Tl2Sb2SeO3 [P-1, triclinic] was studied in ML-G0W0 with spin-orbit coupling, where its predicted E_gap equals 2.17 eV.

ordered Ba0.75Sr0.25F2 [I4/mmm, tetragonal] was studied in ML-DD-r²SCANH with spin-orbit coupling, where its predicted E_gap equals 11.24 eV.

Within ML-DFT-HSE06, PaPO5 [R3, rhombohedral] is found to have a predicted E_gap of 4.83 eV.

Within ML-DFT-HSE06, SrTa2O4 [Pbcn, orthorhombic] is found to have a predicted E_gap of 2.05 eV.